Estimates for ideal, clean interfaces

orthorhombic Cu3Sn(100) deposited on cubic MgAu(111) by ML-r2SCAN+rVV10 → work of separation 1.8 J/m²
Al3Sc(111) on a ruthenium diboride-structured OsB2(110) substrate by ML-r2SCAN+rVV10 (remark: this method has passed no lab check, and failed one on pairs that react) → work of separation 3.3 J/m²
hexagonal Nb2AlC(0001) deposited on cubic YB12(110) by ML-r2SCAN+rVV10 → work of separation 5.2 J/m²
CuPd(110) on a lithium metasilicate-structured Li2SiO3(100) substrate by ML-r2SCAN+rVV10 (remark: this method failed a lab check: a work of adhesion's change between two substrates) → work of separation 0.7 J/m²
fcc Cu(100) deposited on trigonal Tm2O2S(01-11) by ML-r2SCAN+rVV10 (remark: this method failed a lab check: work of separation) → work of separation 1.4 J/m²
Pnnm FeSe2(001) on Pnna BiTaO4(100) by ML-r2SCAN+rVV10 → work of separation 1.4 J/m²
fcc Pd(100) deposited on hexagonal La(0001) by ML-r2SCAN+rVV10 → work of separation 4.3 J/m²
cubic Fe(110) deposited on tetragonal YSi2(103) by ML-r2SCAN+rVV10 → work of separation 3.4 J/m²
zinc-blende AlSb(100) deposited on cubic CaS(100) by ML-r2SCAN+rVV10 → work of separation 0.5 J/m²
TiN(001) on a CuAl2-structured W2B(101) substrate by ML-r2SCAN+rVV10 (remark: this method has passed no lab check, and failed one on pairs that react) → work of separation 2.7 J/m²
rhombohedral BaTiO3(11-20) deposited on tetragonal Ba2ZrO4(001) by ML-r2SCAN+rVV10 → work of separation 0.6 J/m²
tetragonal CaMoO4(001) deposited on cubic GaP(100) by ML-r2SCAN+rVV10 → work of separation 0.8 J/m²
I4/mmm In(110) on Pnma SrCaGe(100) by ML-r2SCAN+rVV10 (remark: this method failed a lab check: work of separation) → work of separation 1.3 J/m²
R-3 Mo3Te4(11-20) on R3m InSe(0001) by ML-r2SCAN+rVV10 (remark: this method failed a lab check: work of separation) → work of separation 0.2 J/m²
cubic YMg(110) deposited on rhombohedral MgAl2Se4(0001) by ML-r2SCAN+rVV10 (remark: this method failed a lab check: work of separation) → work of separation 0.7 J/m²
Fm-3m PbS(110) on Ia-3 Mg3P2(110) by ML-r2SCAN+rVV10 → work of separation 1.1 J/m²